K4RbCl6 (P4/mnc) by ML-r²SCAN+rVV10 shifted to the HSE06 gap -> direct absorption at 589 nm 0.1 per μm
monoclinic sodium palladium fluoride (NaPdF4) (P2_1/c) by ML-r²SCAN shifted to the HSE06 gap -> direct absorption at 589 nm 0.0 per μm
K2TbCl5 (Pnma) by ML-r²SCAN shifted to the HSE06 gap -> direct absorption at 589 nm 0.0 per μm
triclinic copper bismuth fluoride (CuBi2F12) (P-1) by ML-r²SCAN+rVV10 shifted to the HSE06 gap -> direct absorption at 589 nm 0.0 per μm
monoclinic cesium rubidium chromium oxide (CsRbCrO4) (P2_1/m) by ML-r²SCAN shifted to the HSE06 gap -> direct absorption at 589 nm 0.0 per μm
triclinic C9H17NO4 (P-1) by ML-r²SCAN+rVV10 shifted to the HSE06 gap -> direct absorption at 589 nm 0.0 per μm
rhombohedral tin uranium oxide (Sn3UO6) (R-3) by ML-r²SCAN shifted to the HSE06 gap -> direct absorption at 589 nm 0.1 per μm
triclinic C12H10ClBrAs2O2 (P-1) by ML-r²SCAN+rVV10 shifted to the HSE06 gap -> direct absorption at 589 nm 0.0 per μm